Li2SiCl6 (Fm-3m) has a room-temperature ML-estimated refractive index of 1.69.
AgCd2NO5 has a room-temperature ML-estimated refractive index of 1.92.